Machine-learning estimates, not calculations

| crystal | theory | remark | interface separation energy [J/m2] |
|---|---|---|---|
| Ca₂Nb₂O₇ (110) (Fd-3m) covered by NiAs (10-10) (P6₃/mmc) | ML-r2SCAN+rVV10 | this method failed a lab check: work of separation | 0.46 |
| MgAg (111) (Pm-3m) covered by Tl (0001) (P6₃/mmc) | ML-r2SCAN+rVV10 | - | 1.35 |
| Al₂O₃ (01-12) (R-3c) covered by HfH₂ (112) (I4/mmm) | ML-r2SCAN+rVV10 | this method failed a lab check: work of separation | 1.69 |
| W₂C (010) (Pbcn) covered by SrPd₅ (0001) (P6/mmm) | ML-r2SCAN+rVV10 | - | 4.51 |
| Nb₃Sn (110) (Pm-3n) covered by Hf₅Si₃ (10-10) (P6₃/mcm) | ML-r2SCAN+rVV10 | - | 5.3 |
| SiO₂ (001) (P4₁2₁2) covered by NiAl (111) (Pm-3m) | ML-r2SCAN+rVV10 | this method failed a lab check: work of separation | 2.24 |
| P63/mmc MoTe2(0001) on P63/mmc SrIn2P2(0001) | ML-r2SCAN+rVV10 | - | 0.75 |
| KZnF₃ (100) (Pm-3m) covered by YP (100) (Fm-3m) | ML-r2SCAN+rVV10 | this method failed a lab check: work of separation | 1.24 |
| CrB₄ (101) (Pnnm) covered by MoN (10-10) (P6₃mc) | ML-r2SCAN+rVV10 | - | 4.21 |
| Pm-3m HoRh(110) on I4/mcm Zr2Si(211) | ML-r2SCAN+rVV10 | - | 3.04 |
| Si (100) (Fd-3m) covered by Cu₂CdSiTe₄ (001) (I-42m) | ML-r2SCAN+rVV10 | - | 1.1 |
| CdS (0001)A (P6₃mc) covered by Ir (111) (Fm-3m) | ML-r2SCAN+rVV10 | this method failed a lab check: work of separation | 2.01 |
| InSbS₃ (001) (Pnma) covered by BaMg₂Bi₂ (10-11) (P-3m1) | ML-r2SCAN+rVV10 | - | 0.5 |
| P21/c As2S3(010) on Pna21 BiInO3(100) | ML-r2SCAN+rVV10 | - | 0.46 |
| Al (110) (Fm-3m) covered by Au (110) (Fm-3m) | ML-r2SCAN+rVV10 | - | 3.25 |
| NbSe₂ (0001) (P6₃/mmc) covered by Ti₆O (0001) (P-31c) | ML-r2SCAN+rVV10 | - | 3.04 |